Machine-learning estimates, not calculations

* wurtzite GaN (P63mc), Mo substituting for Ga paired with a H_i interstitial: surrogate HSE06 (remark: shallow levels aren't counted) transition level for 0/-1 relative to the VBM 3.1 eV